Ti4MgN2(111) in #63 was studied in an ML model of the study of adsorption in HSE06 (starting from r2SCAN's structures), where its energy of chlorine adsorption with the Heyd–Scuseria–Ernzerhof (HSE06) functional equals -2.9 eV.

Within an ML model of the study of adsorption in HSE06+D4 (starting from r2SCAN's structures), Fe5Ge4(010) in #62 is found to have an energy of adsorption of OH from the D4-corrected HSE06 hybrid functional of -0.5 eV.

Within an ML model of the study of adsorption in HSE06+D4 (starting from r2SCAN's structures), the (131) surface of AlPt5 in Cmmm is found to have a HSE06-D4 Ead of H of -0.8 eV.

Within an ML model of the study of adsorption in HSE06 (starting from r2SCAN+rVV10's structures), N5Ge4(11-22) in #193 is found to have a HSE06 adsorption energy of CO of -1.2 eV.

La4GeSb(10-1) in #11 was studied in ML-DFT-r2SCAN, where its E_ads of OOH (r2SCAN) equals 1.1 eV.

Within ML-RPBE, Mg3ZnS4(100) in #215 is found to have a RPBE ΔE_ads(*H) of 1.6 eV.

Ba6SiCo2(101) in #58 was studied in an ML model of the study of adsorption in HSE06 (starting from r2SCAN's structures), where its HSE06 adsorption energy of HCOO equals -3.2 eV.

Within ML-RPBE, the (001) surface of Nd11Te8S8 in P-4 is found to have a RPBE ΔE_ads(*S) of -1.0 eV.

BaAg3Si(001) in #129 was studied in an ML model of the study of adsorption in HSE06+D4 (starting from r2SCAN's structures), where its HSE06-D4 Ead of H equals -0.2 eV.

Within an ML model of the study of adsorption in HSE06 (starting from r2SCAN's structures), W7RhSi4(001) in #99 is found to have an energy of chlorine adsorption with the Heyd–Scuseria–Ernzerhof (HSE06) functional of -1.4 eV.

The (10-11) surface of TcMnOs6 in P-6m2 was studied in an ML model of the study of adsorption in HSE06+D4 (starting from r2SCAN's structures), where its energy of adsorption of CO from the D4-corrected HSE06 hybrid functional equals -2.7 eV.

Within an ML model of the study of adsorption in HSE06 (starting from r2SCAN's structures), the (001) surface of La2ScAlO6 in P21/c is found to have an energy of oxygen adsorption with the Heyd–Scuseria–Ernzerhof (HSE06) functional of 2.1 eV.

YPt2Cu3(11-22) in #187 was studied in ML-RPBE, where its RPBE ΔE_ads(*H) equals -0.5 eV.

Within ML-BEEF-vdW, on RPBE's structures, Ta2Al3(001) in #139 is found to have a CH3 adsorption energy (BEEF-vdW) of 0.4 eV.

PdScO2(0001) in #166 was studied in ML-DFT-r2SCAN, where its H adsorption energy (r2SCAN) equals -0.9 eV.

TmTe(100) in #109 was studied in ML-DFT-r2SCAN, where its E_ads of H2O (r2SCAN) equals -1.2 eV.

Within ML-RPBE, the (101) surface of La4Bi2SeS in Cm is found to have a RPBE Ead(CO) of -0.9 eV.

CaMnAl4(010) in #62 was studied in ML-BEEF-vdW, on RPBE's structures, where its CO adsorption energy (BEEF-vdW) equals -1.2 eV.

Sn5Si(10-2) in #10 was studied in an ML model of the study of adsorption in HSE06 (starting from r2SCAN's structures), where its HSE06 adsorption energy of OH equals -0.3 eV.

The (01-18) surface of In2W2N3 in R3m was studied in ML-RPBE, where its RPBE ΔE_ads(*O) equals -0.6 eV.

Within ML-DFT-r2SCAN, HfTiInN(01-11) in #164 is found to have an E_ads of H2O (r2SCAN) of -1.1 eV.

Within ML-RPBE, MnIr2(40-1) in #8 is found to have a RPBE Ead(N2) of -0.6 eV.

Within ML-DFT-r2SCAN, La2FeCu2(20-1) in #12 is found to have an E_ads of CH3 (r2SCAN) of 0.1 eV.

Ti4AgGa7Sr4(001) in #47 was studied in ML-RPBE, where its RPBE ΔE_ads(*H) equals -0.3 eV.